VCr5Al6 [Cmmm] by ML-r²SCAN -> ωp 2.6 eV
Cs3CdTe3 [Pmmm], calculated at 300 K by ML-r²SCAN -> lattice thermal conductivity without isotope scattering 0.3 W/(m·K)
FrNiF3 [R-3m] by ML-HSE06 -> high-frequency dielectric constant 2.5
Ba3BiN4 [Immm] by ML-r²SCAN -> enthalpy of formation -0.6 eV per atom